A fitted model's guesses for known or invented materials.

ML-r2SCAN+rVV10 run on Ag3Tl3Ga2P2S6 (010) surface (Cm) finished: surface energy per unit area = 0.48 J/m^2
ML-DFT-r2SCAN run on ordered GaSb0.5P0.5 (101) surface (P-4m2) finished: VBM depth below vacuum = 4.94 eV